{"compound": "Er2AlGa7B7Sb", "space_group": "P4_2/nmc, no. 137", "method": "ML-DFT (r2SCAN)", "solar energy absorption of an opaque layer [%]": 36.1}